* single-layer PtSe$_2$ contacted by TiN(100): ML-r2SCAN+rVV10 with HSE06 band edges (remark: this method failed a lab check) electron barrier 0.5 eV
* In4Cd3Zn (P4/mmm): ML-DFT-r2SCAN shear modulus 8 GPa
* BaCo2(AsO4)2·H2O (C2): ML-DFT-HSE06 estimated band gap 4.1 eV
* Mg$_{28}$Fe$_2$CoCuO$_{32}$ (P4/mmm): ML-r2SCAN+U bulk modulus 167 GPa
* amorphous Al$_{0.45}$Si$_{0.28}$B$_{0.27}$O$_{1.64}$: ML-DFT-r2SCAN (remark: a learned potential made the glass) static dielectric constant 5.3
* SrLa$_3$Ir$_2$Rh$_2$ (Imma): ML-DFT-r2SCAN bulk modulus 82 GPa
* Ca$_2$PtSb$_2$ (C2/m), neutral antimony vacancy defect, Sb-rich: ML-DFT-r2SCAN formation energy 1.5 eV
* Ba$_4$In$_2$Te$_2$Se$_5$ (P4/mbm): ML-HSEsol estimated band gap 2.7 eV
* PbAl4O7 (Pmn21): ML-r2SCANh estimated band gap 5.2 eV
* amorphous Al47La32Si21 oxynitride with 30% N: ML-DFT-r2SCAN (remark: a learned potential made the glass) formation energy -2.7 eV/atom
* Ca$_3$MgAl (Pm$\bar{3}$m): ML-DFT-r2SCAN plasma frequency 3.4 eV
* C8H4O4Zn (P21/c): ML-DFT-HSE06 estimated band gap 4.6 eV
* β-Al0.5In0.25Ga1.25O3/β-Al0.5Ga1.5O3 on β-Al0.25Ga1.75O3(−201): an ML model of a dielectric-dependent hybrid with spin–orbit coupling (remark: this method failed a lab check) hole barrier from the first layer into the second 0.2 eV
* TaCrSi$_2$ (Pbam), neutral chromium vacancy defect, Cr-rich: ML-DFT-r2SCAN formation energy 1.8 eV
* Zr2TcAl (P4/mmm): ML-DFT-r2SCAN shear modulus 70 GPa
* amorphous Co$_{80}$P$_3$W$_{17}$: ML-DFT-r2SCAN (remark: a learned potential made the glass; the modulus is about 15% above a fully relaxed glass's) Young's modulus 178 GPa
* BaTl$_2$Pb$_4$ (C2/m): ML-DFT-r2SCAN shear modulus 9 GPa
* ordered Hg$_{0.25}$Cd$_{0.75}$Te (I$\bar{4}$2m), aluminum interstitial, in the growth that favours it most: ML-r2SCAN+rVV10 with HSE06 band edges (remark: further charges may be stable) formation energy with Fermi level in mid gap 1.6 eV
* NaTa$_{0.75}$Sb$_{0.25}$O$_3$/AgSbO$_3$ heterojunction, coherently strained to (001)-oriented GdScO$_3$: an ML model of a dielectric-dependent hybrid with spin–orbit coupling (remark: this method failed a lab check) electron barrier from the first layer into the second -2.4 eV
* monolayer GeSe on TiC(100): ML-r2SCAN+rVV10 with HSE06 band edges (remark: this method failed a lab check) electron barrier 1.2 eV
* Pa$_2$Hg$_3$SbO$_9$ (P$\bar{1}$), carriers: holes: ML-HSE06 with spin-orbit coupling where it matters, averaged at 300 K, over all directions mean hole mass in HSE06 1.4 mₑ
* ZrRuO4 (F-43m): ML-DFT-r2SCAN hole mass 4 m_e
* 3C-SiC(110)/Zr$_3$Cu$_4$Si$_2$ interface: ML-DFT-r2SCAN interface energy 1.9 J/m²
* RbAsSeO$_6$ (P312): ML-DFT-r2SCAN hole mass 11 m_e
* Cr$_3$Mn on top of a-Al$_2$O$_3$: ML-DFT-r2SCAN (remark: a learned potential made the glass) unrelaxed work of separation 2.5 J/m²
* monolayer WS2 on Td-MoTe2: ML-r2SCAN+rVV10 with HSE06 band edges (remark: this method failed a lab check) electron barrier 0.9 eV
* Mn$_2$HSBr (I4mm): ML-r2SCAN+rVV10 hole mass 1.9 m_e
* amorphous Ga$_{18}$Ge$_{14}$Sb$_8$Se$_{60}$: ML-r2SCAN+D3 (remark: a learned potential made the glass) estimated gap without tail states 1.8 eV
* Cs$_2$RbPaSe$_4$ (P2/m): ML-r2SCAN+rVV10 estimated band gap 1.3 eV
* BiInO$_3$(010)/Sr$_2$SnS$_4$(100) heterointerface: ML-r2SCAN+rVV10 with HSE06 band edges valence offset (film less substrate) -0.1 eV
* single-layer HfS$_2$ contacted by Nb(110): ML-r2SCAN+rVV10 unrelaxed work of separation 2.5 J/m²
* amorphous In$_{0.77}$Mg$_{0.12}$Ga$_{0.08}$Zr$_{0.03}$O$_{1.455}$: ML-r2SCAN+rVV10 (remark: a learned potential made the glass) density 6.4 g/cm³